Estimated by a model fitted to DFT

formula, functional, remark, work of interfacial separation [J/m2]
film of Ti6Ge5(010) on CaWO4(001), estimated r2SCAN+rVV10, this method failed a lab check: work of separation, 1.17
R-3m Sr2NI(0001) on P63mc PbI2(0001) [4H polytype], estimated r2SCAN+rVV10, -, 0.14
film of Y2BiO2(001) on ThIr5(10-10), estimated r2SCAN+rVV10, -, 3.67
film of CoGa(110) on TiB2(10-11), estimated r2SCAN+rVV10, -, 3.38